Machine-learning estimates, not calculations

formula & symmetry & system & theory & result \\
\hline
monoclinic HfO2 & - & Cd_Hf-H_i complex & ML-estimated HSE06 & fixed-charge binding energy for Cd_Hf(-2) + H_i(-1) → Cd_Hf–H_i(-3) -0.19 eV \\
4H-SiC & P63mc & complex of a beryllium atom occupying a silicon site and a potassium atom at an interstitial site & ML-HSE06 & binding energy for Be_Si(-1) + K_i(+1) → Be_Si–K_i(0) 1.18 eV \\